crystal, space group, case, theory, remark, result
Na2Bi2ClF7(21-1) surface, No. 11, from the bulk band edges, ML-HSE06, -, ionization energy 7.90 eV
ML h-BN in contact with scandium(0001), -, -, ML-r²SCAN+rVV10, -, unrelaxed work of separation 1.52 J/m²
In0.1875Ga0.8125As/Al0.875Ga0.125As on GaAs(001), -, -, ML-HSE06+SOC, this method failed a lab check, hole barrier from the first layer into the second 0.59 eV
SrZrN2, P4/nmm, interstitial N, ML-r²SCAN with HSE06 band edges, further charges may be stable, transition level above valence band (0/-1) 1.38 eV
BiIrSeS2, No. 62, -, ML-HSE06+D3, -, formation energy -0.43 eV per atom
non-crystalline Si0.87N0.08H0.05 (density 2.283 g/cm³), -, -, ML-r²SCAN+rVV10, a learned potential made the glass, Young's modulus 113 GPa
non-crystalline Mg0.44Si0.27Y0.21Ti0.08OxNy (N/(N+O) = 0.31), -, -, ML-r2SCAN, a learned potential made the glass, formation energy -2.52 eV/atom
KAc2InS5, I4/mcm, -, ML-HSE06, -, formation energy -1.77 eV per atom
"non-crystalline K2O-PbO-Al2O3 (31.5 mol% K2O and 8.4 mol% Al2O3, balance PbO)", -, -, ML-r2SCAN, a learned potential made the glass, static dielectric constant 12.6
Ir, P63/mmc, dilute Ta solute, ML-r2SCAN, -, heat of solution from its element -2.32 eV
NiP, Cmc21, (130) surface, ML-r2SCAN, -, surface energy 0.97 J/m²
CuFeO2, No. 194, "Cu antisite on the O site, optimal growth conditions for forming the defect", ML-r²SCAN with HSE06 band edges, further charges may be stable, formation energy with Fermi level in mid gap 3.34 eV
"non-crystalline HfO2-ZrO2-Al2O3 (41.1 mol% ZrO2 and 14.3 mol% Al2O3, balance HfO2)", -, -, ML-r²SCAN+rVV10, a learned potential made the glass, formation energy -3.59 eV/atom
UCrP4, R-3m, -, ML-r2SCAN, -, plasma frequency 1.46 eV
non-crystalline La0.84Y0.09Si0.07O1.535, -, -, ML-r²SCAN+rVV10, a learned potential made the glass, Young's modulus 80 GPa
Cs3LiBeAs2O10, No. 36, -, ML-r2SCAN, -, hole mass 21.1 m_e
Mg6Zn7Sn7B8Se30, P3, "neutral Mg vacancy, Mg-rich", ML-r2SCAN, -, formation energy 2.93 eV
RbTlSbF5, No. 63, -, ML-r2SCAN, -, static dielectric constant 12.0
Pt2TiO6, No. 150, -, ML-r²SCAN+U, -, hole mass 3.3 m_e
VAgO2, R-3m, -, ML-r2SCAN, -, bulk modulus 167 GPa
Ca2CuAlO3S, No. 129, -, ML-r2SCAN, -, formation energy -2.62 eV per atom
non-crystalline La0.79Si0.21O1.605, -, -, ML-r²SCAN+rVV10, a learned potential made the glass, density 5.71 g/cm³
Ca3Ta4Cr2N7, No. 129, -, ML-r2SCAN, -, shear modulus 110 GPa
I4/mmm CaO2(001) on P42/mbc SeO2(100), -, -, ML-r²SCAN+rVV10, this method failed a lab check, work of separation 0.20 J/m²